# A fitted model's guesses for materials that may not exist

Bi2TeSe2 in R-3m, N on Se's site, in the growth that favours it most / ML-r2SCAN+rVV10 with HSE06 band edges (remark: further charges may be stable) / formation energy with Fermi level in mid gap 3.02 eV
Cu6Bi2SbTe6 in C2/m, (51-2) surface / ML-r2SCAN+rVV10 / work function 4.71 eV
CsCdAs3O9 in Aea2, N_O / ML-hybrid DFT (HSE06) (remark: further charges may be stable) / transition level above valence band (0/-1) 2.14 eV
C11H11F5O3S in P2_1/m / ML-r2SCAN+rVV10 / mean electron mass 5.9 electron masses